Machine-learning estimates, not calculations

At the estimated r²SCAN+rVV10 level, the CaAg(001) [Cmcm]/Ni2Si(001) [Pnma] interface shows a separation work of 2.45 J/m^2.
At the estimated r²SCAN+rVV10 level, the interface between Pt3Sn(111) and orthorhombic perovskite-type LaGaO3(120) (remark: this method failed a lab check: a work of adhesion's change between two substrates) shows an ideal work of separation (W_sep) of 1.31 J/m^2.
According to estimated r²SCAN+rVV10, the Ti2O3(01-12) [R-3c]/MoGe2(001) [Pnma] interface has a separation work of 1.86 J/m^2.
According to estimated r²SCAN+rVV10, the Rh2S3(100) [Pbcn]/Cu2O(110) [Pn-3m] interface has a separation work of 1.47 J/m^2.
At the estimated r²SCAN+rVV10 level, the Hf(10-11) [P63/mmc]/InP(110) [F-43m] interface (remark: this method failed a lab check: work of separation) shows a separation work of 2.67 J/m^2.
At the estimated r²SCAN+rVV10 level, the CaO(100) [Fm-3m]/Ba3SiO5(001) [I4/mcm] interface shows a separation work of 0.63 J/m^2.
At the estimated r²SCAN+rVV10 level, Pm-3m CsCl(110) on P-3m1 Nd2O2Se(01-11) shows a separation work of 0.47 J/m^2.
According to estimated r²SCAN+rVV10, the TaTe2(20-1) [C2/m]/HfO2(101) [P42/nmc] interface (remark: this method failed a lab check: work of separation) has a separation work of 0.49 J/m^2.
According to estimated r²SCAN+rVV10, Cmcm BaPd(010) on Fm-3m CaO(100) (remark: this method failed a lab check: work of separation) has a separation work of 0.4 J/m^2.
At the estimated r²SCAN+rVV10 level, the LaRhO3(001) [Pnma]/BaTiO3(010) [Amm2] interface shows a separation work of 2.93 J/m^2.
At the estimated r²SCAN+rVV10 level, the Cu2GeTe3(101) [Imm2]/TiRe(111) [Pm-3m] interface shows a separation work of 3.49 J/m^2.
According to estimated r²SCAN+rVV10, the interface between CuPd(110) and matlockite-type BiOCl(001) (remark: this method failed a lab check: a work of adhesion's change between two substrates) has an ideal work of separation (W_sep) of 0.62 J/m^2.
At the estimated r²SCAN+rVV10 level, the TmAu(111) [Pm-3m]/C(111) [Fd-3m] interface (remark: this method failed a lab check: work of separation) shows a separation work of 3.28 J/m^2.
According to estimated r²SCAN+rVV10, the TiS3(10-1) [P21/m]/InGaAs2(100) [P-4m2] [zincblende (110)] interface has a separation work of 0.34 J/m^2.
According to estimated r²SCAN+rVV10, Pnma NiSi(111) on I4/mmm HfH2(101) has a separation work of 3.07 J/m^2.
At the estimated r²SCAN+rVV10 level, Fm-3m TaN(100) on Pm-3m MgAu(110) shows a separation work of 1.87 J/m^2.
At the estimated r²SCAN+rVV10 level, the Cu(100) [Fm-3m]/CoSn2(101) [I4/mcm] interface shows a separation work of 2.37 J/m^2.
According to estimated r²SCAN+rVV10, the Pd3Sn(110) [Pm-3m]/ZrRu(110) [Pm-3m] interface has a separation work of 3.73 J/m^2.
At the estimated r²SCAN+rVV10 level, P4132 Ta3Al2C(100) on I4/mmm Ba2HfS4(001) (remark: this method failed a lab check: work of separation) shows a separation work of 1.7 J/m^2.
At the estimated r²SCAN+rVV10 level, the HfSe3(101) [P21/m]/SrNb2O6(010) [P21/c] interface shows a separation work of 0.62 J/m^2.
According to estimated r²SCAN+rVV10, the Ba2ZnSb2(010) [Ibam]/ScN(100) [Fm-3m] interface has a separation work of 0.57 J/m^2.
At the estimated r²SCAN+rVV10 level, the interface between NiAl(110) and Sr-ended orthorhombic perovskite-type SrHfO3(010) (remark: this method failed a lab check: a work of adhesion's change between two substrates) shows an ideal work of separation (W_sep) of 1.09 J/m^2.
According to estimated r²SCAN+rVV10, the AlInP2(100) [P-4m2] [zincblende (110)]/BaCu4S3(011) [Cmcm] interface has a separation work of 1.21 J/m^2.
According to estimated r²SCAN+rVV10, Fm-3m Ni(100) on Pm-3m CsBr(100) (remark: this method failed a lab check: work of separation) has a separation work of 0.58 J/m^2.
According to estimated r²SCAN+rVV10, the interface between Ba(110) and fluorite-type BaF2(111) (remark: this method failed a lab check: a work of adhesion's change between two substrates) has an ideal work of separation (W_sep) of 0.44 J/m^2.
According to estimated r²SCAN+rVV10, the Nb3Pt(110) [Pm-3n]/Y2C3(110) [I-43d] interface has a separation work of 3.47 J/m^2.
According to estimated r²SCAN+rVV10, the interface between Mg(0001) and Sr-ended orthorhombic perovskite-type SrHfO3(101) (remark: this method failed a lab check: a work of adhesion's change between two substrates) has an ideal work of separation (W_sep) of 0.75 J/m^2.
At the estimated r²SCAN+rVV10 level, the interface between Sb(0001) and Ti-ended aluminium diboride-type TiB2(0001) (remark: this method has passed no lab check, and failed one on pairs that react) shows an ideal work of separation (W_sep) of 2.48 J/m^2.
According to estimated r²SCAN+rVV10, the TiSi(001) [Pnma]/BaGeF6(11-20) [R-3m] interface (remark: this method failed a lab check: work of separation) has a separation work of 0.63 J/m^2.
At the estimated r²SCAN+rVV10 level, P21/m TaS3(10-2) on Fm-3m Ni(100) shows a separation work of 2.13 J/m^2.
At the estimated r²SCAN+rVV10 level, the CsPbCl3(100) [Pm-3m]/TlBr(100) [Pm-3m] interface shows a separation work of 0.39 J/m^2.
According to estimated r²SCAN+rVV10, the Hf2Te(001) [C2/m]/HfSiS(001) [P4/nmm] interface has a separation work of 0.88 J/m^2.